rhombohedral Rh3TiTe6 (No. 146) was studied in ML-DFT-r2SCAN, where its Debye temperature ΘD based on the mean phonon frequency ⟨ω⟩ equals 261 K.
rhombohedral Ba2SrAs2O8 (No. 166) was studied in ML-DFT-r2SCAN, where its Debye temperature ΘD based on the mean phonon frequency ⟨ω⟩ equals 639 K.